Q: What does ML-r²SCAN give for copper ruthenium sulfide (CuRuS4) (P21/c, #14)?
A: The resistivity times mean free path along worst axis is 30 ×10⁻¹⁶ Ω m².

Q: What does ML-r²SCAN give for intermetallic MnAlIr (P4/nmm, #129)?
A: The resistivity times mean free path along worst axis is 32 ×10⁻¹⁶ Ω m².

Task: estimate the ML-r²SCAN result for intermetallic Zr3Pd3Sc2 (P63/mcm, #193).
Answer: resistivity times mean free path along worst axis 27 ×10⁻¹⁶ Ω m²

Q: What does ML-r²SCAN give for titanium tantalum nitride (Ti3TaN4) (Pmn21, #31)?
A: The resistivity times mean free path along worst axis is 15 ×10⁻¹⁶ Ω m².

Task: estimate the ML-r2SCAN+rVV10 result for strontium aluminum nitride (Sr6Al2N) (P42/nnm, #134).
Answer: resistivity times mean free path along worst axis 45 ×10⁻¹⁶ Ω m²

Task: estimate the ML-r²SCAN result for intermetallic Mg10ZrVIn2 (C2/m, #12).
Answer: resistivity times mean free path along worst axis 36 ×10⁻¹⁶ Ω m²

Task: estimate the ML-r²SCAN result for cobalt palladium selenide (CoPdSe) (P4/nmm, #129).
Answer: resistivity times mean free path along worst axis 32 ×10⁻¹⁶ Ω m²

Task: estimate the ML-r²SCAN result for plutonium indium oxide (Pu3InO2) (Pmmn, #59).
Answer: resistivity times mean free path along worst axis 89 ×10⁻¹⁶ Ω m²